Estimates for ideal, clean interfaces

According to estimated r2SCAN+rVV10, tetragonal SrWO4(101)/tetragonal ZnGeAs2(101) has a work of separation of 0.4 J/m².

According to estimated r2SCAN+rVV10, Fd-3m LaMg2(111) on R-3m LiRhO2(0001) (remark: this method failed a lab check: work of separation) has a work of separation of 1.6 J/m².

According to estimated r2SCAN+rVV10, R-3m Bi4Se3(0001) on Im-3m V(100) has a work of separation of 2.8 J/m².

At the estimated r2SCAN+rVV10 level, Pm-3m TmMg(110) on Pm-3m ErMg(111) shows a work of separation of 2.1 J/m².

At the estimated r2SCAN+rVV10 level, P4/mmm NbIr(101) on I4/mcm Mo2B(101) shows a work of separation of 4.7 J/m².

At the estimated r2SCAN+rVV10 level, I4/mmm In(001) on P6/mmm NdGa2(10-12) shows a work of separation of 1.7 J/m².

According to estimated r2SCAN+rVV10, Pa-3 PdSb2(111) on Im-3m W(100) has a work of separation of 3.7 J/m².

At the estimated r2SCAN+rVV10 level, I4/mcm RbN3(101) on Immm LiC(101) shows a work of separation of 0.4 J/m².

At the estimated r2SCAN+rVV10 level, Cmcm HfGe2(001) on P-3m1 PtSe2(0001) shows a work of separation of 0.8 J/m².

At the estimated r2SCAN+rVV10 level, tetragonal Y2BiO2(101)/trigonal TiSe2(0001) shows a work of separation of 1 J/m².

According to estimated r2SCAN+rVV10, tetragonal NbPd3(101)/cubic Cs(100) has a work of separation of 1.4 J/m².

At the estimated r2SCAN+rVV10 level, the WSi2(001) (molybdenum disilicide type)/Nb(110) interface (remark: this method has passed no lab check, and failed one on pairs that react) shows a work of separation of 4.4 J/m².